Estimates, from a fitted model

Columns: ML-estimated thermal expansion coefficient [10⁻⁶ K⁻¹]; ML-estimated compression modulus [gigapascals]; ML-estimated Young modulus [GPa]; ML-estimated volume per atom [Å³ per atom]; ML-estimated nanoindentation hardness [HV]
MnSe2O4 = 14.5 43.3 51 14.94 280
Ta-Ru compound Ta0.8Ru0.2 = 6.9 227 237 17.03 532
potassium rhenium oxide K2ReO3 = 21.6 52 69 16.44 400
AgBr0.25I0.75 = 20.7 25.7 16.0 32.0 33
YSr4B3O10 = 9.8 79 100 13.62 604
SmPPd3 = 12.5 129 118 16.84 450
Cd0.08Fe1.92N0.658C0.262 [P-31m] = 14.9 182 191 10.16 779
CdS0.7Te0.3 = 4.2 56 45.7 27.3 110